These calculated values have been blurred a little, so none is exact

Compound, Case, Method, Result
ferroelectric orthorhombic HfO₂, defect pair of Si at the Hf position and Ta at the Hf position, approximate HSE06, binding energy of the complex for Si_{Hf}⁺¹ + Ta_{Hf}⁺¹ ⇌ (Si_{Hf}–Ta_{Hf})⁺² (energy released on pairing) 0.33 eV
GaN, defect pair of Ge at the Ga position and Ge at the Ga position, approximate HSE06, binding energy of the complex for neutral defects (energy released on pairing) -0.82 eV